formula & space group & method & n(589 nm) \\
\hline
orthorhombic LaCu2S2 & Fddd & ML-r2SCAN shifted to the HSE06 gap & 3.62 \\
Cs2TcI2Cl4 & I4/mmm & ML-r2SCAN+U+rVV10 shifted to the HSE06 gap & 2.21 \\
triclinic Fr4PdSi2O7 & P-1 & ML-r2SCAN+U & 1.88 \\
Ba3CaTe4 & Cmmm & ML-r2SCAN+rVV10 shifted to the HSE06 gap & 2.57 \\
hexagonal KP3O6(SeO3)2 & P63 & ML-r2SCAN shifted to the HSE06 gap & 1.74 \\
monoclinic K2La2PuTe6 & C2/m & ML-r2SCAN+rVV10 shifted to the HSE06 gap & 2.50 \\
triclinic Cu2InRuO6 & P-1 & ML-r2SCAN shifted to the HSE06 gap & 3.06 \\
hexagonal Ba2AlTaO6 & P63/mmc & ML-r2SCAN+U shifted to the HSE06 gap & 2.04 \\